According to ML-r²SCAN, Mo4CoRh3 [P4/mmm] has a bulk modulus B of 273 GPa.